Surrogate-model predictions

According to ML-HSE06, the Ge_Al-N_O complex in θ-Al2O3 (remark: shallow levels aren't counted) has an energy of the +1/0 transition below the conduction band bottom of 5.07 eV.
According to ML-HSE06, In on Ti's site next to interstitial Cl in rutile (TiO2) (remark: shallow levels aren't counted) has a (0/-1) level measured from the valence band maximum of 2.1 eV.